Output of a DFT surrogate for known or invented materials

| Formula | Symmetry | System | Functional | Remark | Result |
|---|---|---|---|---|---|
| KSr3SbO6 | R-3c | interchange of one O atom and one K atom, charge: 0 | ML-r2SCAN meta-GGA | - | ΔE for site exchange of a nearby atom pair 5.5 eV |
| amorphous Ti39Al22In21Ga18 oxide | - | - | ML-r2SCAN+rVV10 | a learned potential made the glass | formation energy per atom (E_form) -2.8 eV atom⁻¹ |
| Si4O7 (10-14) surface | R-3 | - | ML-r2SCAN+rVV10 | - | surface formation energy 1.2 J/m2 |
| a-CoFeHfB (atomic ratio Co:Fe:Hf:B = 61:17:9:13) | - | - | ML-r2SCAN meta-GGA | a learned potential made the glass | density (d) 9.3 g/cc |
| In0.3125Ga0.6875As/In0.5Ga0.5As0.5P0.5 on InP(001) | - | - | ML-HSE06 with spin–orbit coupling | this method failed a lab check | valence band offset (In0.3125Ga0.6875As relative to In0.5Ga0.5As0.5P0.5) 0.2 eV |
| cubic YMg (110) covered by orthorhombic ScAlN2 (100) [wurtzite (11-20)] | - | - | ML-r2SCAN+rVV10 | this method failed a lab check | work of separation 2.1 J/m2 |
| P2/c MgWO4(110) on F-43m ScNiSb(110) | - | - | ML-r2SCAN+rVV10 with HSE06 band edges | - | valence band offset (MgWO4 relative to ScNiSb) -4.4 eV |
| La3Ag4Zn4 | Immm | - | ML-r2SCAN meta-GGA | - | bare plasma frequency ωpl 3.8 eV |
| Ca2CeTiO6 | P2_1/c | - | ML-r2SCAN+U | - | effective mass of holes 3.1 m0 |
| TaNi2 contact on ZnO (000-1) | - | - | ML-r2SCAN meta-GGA | - | γ_int -0.3 J/m2 |
| NbMo2O8 | P-4m2 | - | ML-r2SCAN meta-GGA | - | bare plasma frequency ωpl 2.2 eV |
| TlBeCrS3 | Cmcm | antisite sulfur on the thallium sublattice | ML-HSE06 hybrid DFT | further charges may be stable | (0/−1) thermodynamic transition level above the valence band edge 0.6 eV |
| BeAl2SiO6 | P2_1/c | - | an ML model of a calculation of effective masses (r2SCAN on HSE06's structure, without spin-orbit coupling) | - | average effective mass of holes 3 m0 |
| I4/mcm BaTe2(112) on R-3 ZnTiO3(0001) | - | - | ML-r2SCAN+rVV10 with HSE06 band edges | - | valence band offset (BaTe2 relative to ZnTiO3) 3.4 eV |
| YIrGe | P6_3/mmc | - | ML-r2SCAN meta-GGA | - | G 36 GPa |
| Al5C3As | P6_3mc | aluminum diffusing interstitially, ion charge: 3, path: the easiest | ML-r2SCAN on a learned potential's paths | - | migration energy ΔEm 0.7 eV |
| tetragonal MgF2 (110)/orthorhombic Ca3AsN (110) | - | - | ML-r2SCAN+rVV10 with HSE06 band edges | - | valence band offset (MgF2 relative to Ca3AsN) -7.2 eV |
| C13H22La2N2Mg | P3 | - | ML-r2SCAN+rVV10 | - | compression modulus 15 GPa |
| single-layer WSi2N4/NiSi2 (110) | - | - | ML-r2SCAN+rVV10 | - | unrelaxed work of separation W_sep 0.3 J/m2 |
| Sr2SnC3 | P-1 | - | ML-r2SCAN meta-GGA | - | ρ(300 K) 43 μΩ-cm |
| KY6AgSn2Se14 (110) surface | P2 | from the bulk band edges | ML-r2SCAN+rVV10 | - | ionisation energy 5.6 eV |
| amorphous Sc0.7Ga0.3O1.5 on monolayer WS2 | - | - | ML-r2SCAN with hybrid band edges | a learned potential made the glass; this method failed a lab check | conduction band offset (Sc0.7Ga0.3O1.5 relative to WS2) 1.8 eV |
| FrYCdCl6 | P312 | - | ML-r2SCAN+rVV10 | - | estimated Eg 4.9 eV |
| Cu2Ni3S4 | P321 | - | ML-r2SCAN+rVV10 | - | compression modulus 113 GPa |